Approximate values: calculated results with some random noise added.

Next is Sb substituting for Ge or Si at the interface of Ge grown on Si0.25Ge0.75(001) (0.79×10¹⁴ cm⁻²) (remark: the alloy is an ordered stand-in), where approximate r2SCAN puts the interface segregation energy with respect to a bulk-like site in Si0.25Ge0.75 at about 0.01 eV.
The approximate HSE06 data give the interfacial segregation energy (Ge bulk reference) for nitrogen occupying the germanium site at the interface of GaAs grown on (001)-oriented germanium (1.55×10¹⁴ cm⁻²) as about -0.40 eV.
Here the interface segregation energy with respect to a bulk-like site in Si0.5Ge0.5 for Zn substituting for Ge or Si at the Si0.5Ge0.5/Si(001) heterointerface (1.69×10¹⁴ cm⁻²) (remark: the alloy is an ordered stand-in) is given by approximate r2SCAN as -0.02 eV.
If you need the interfacial segregation energy (Si bulk reference) for S in place of Ge or Si at the interface of Si on Si0.75Ge0.25(001) (1.66×10¹⁴ per cm²) (remark: the alloy is an ordered stand-in), approximate r2SCAN gives about -0.02 eV.
When F_i at the Si0.5Ge0.5/Si(110) heterointerface (1.19×10¹⁴ cm⁻²) (remark: the alloy is an ordered stand-in) is treated with approximate r2SCAN, the interfacial segregation energy (Si bulk reference) is about -0.06 eV.
Note that the approximate r2SCAN interfacial segregation energy (Si bulk reference) for F as an interstitial at the interface of Ge on Si(111) (1.95×10¹⁴ per cm²) (remark: another sort of site lies lower) is 0.0 eV.
Modelling In in place of Al or Ga at the interface of Al0.5Ga0.5As on GaAs(001) (1.56×10¹⁴ per cm²) with approximate r2SCAN, one finds that the interface segregation energy with respect to a bulk-like site in GaAs is about -0.1 eV.
The approximate HSE06 number for the interfacial segregation energy (Si bulk reference) of a substitutional S impurity (Ge or Si site) at the Ge-on-Si(001) interface (1.69×10¹⁴ cm⁻²) is about 0.06 eV.
For Zn in place of Ga or In at the interface of In0.25Ga0.75As on GaAs(001) (1.56×10¹⁴ per cm²), approximate r2SCAN gives the interface segregation energy with respect to a bulk-like site in In0.25Ga0.75As as 0.1 eV.
Question: For Ge_Al or Ge_In at the In0.5Al0.5As/InP(001) interface (1.43×10¹⁴ cm⁻²), what is the interface segregation energy with respect to a bulk-like site in In0.5Al0.5As in approximate r2SCAN? Answer: -0.02 eV.
In the approximate HSE06 description of Bi substituting for Ge or Si at the Si0.5Ge0.5/Si(111) heterointerface (1.95×10¹⁴ cm⁻²) (remark: the alloy is an ordered stand-in), the interface segregation energy with respect to a bulk-like site in Si0.5Ge0.5 is about -0.08 eV.
With approximate r2SCAN, the interfacial segregation energy (Ge bulk reference) for Cu in an interfacial interstitial site of the Ge-on-Si0.25Ge0.75(001) heterostructure (0.79×10¹⁴ cm⁻²) (remark: another sort of site lies lower; the alloy is an ordered stand-in) is -0.10 eV.
In this work, the interface segregation energy with respect to a bulk-like site in InP for B_Al or B_In at the In0.5Al0.5As/InP(001) interface (1.43×10¹⁴ cm⁻²) at the approximate HSE06 level is about -0.17 eV.
